Properties predicted by machine learning for possibly hypothetical materials.

an ML model of a learned potential gives a-SiO2–Ta2O5 (73.4 mol% SiO2, 26.6 mol% Ta2O5) a specific mass of 4.16 g/cc.
ML-r2SCAN on a learned potential's paths gives diffusion of interstitial cobalt in Co5RhPt2 [I4mm, #107] (path: the easiest) a migration energy barrier of 0.41 eV.